Estimated by a model fitted to DFT

K (100) (Im-3m) deposited on LaCuO3 (01-12) (R-3c) by estimated r2SCAN+rVV10 -> work of separation 2.8 J m-2
P2/c ScNbO4(010) on I4/mmm SrO2(001) by estimated r2SCAN+rVV10 -> work of separation 1 J m-2
Cmcm TiSi2(021) on P4/mmm MnIr(112) by estimated r2SCAN+rVV10 -> work of separation 4 J m-2
TiB2 (0001) (P6/mmm) deposited on ZrO2 (111) (Fm-3m) by estimated r2SCAN+rVV10 (remark: this method failed a lab check: work of separation) -> work of separation 2.7 J m-2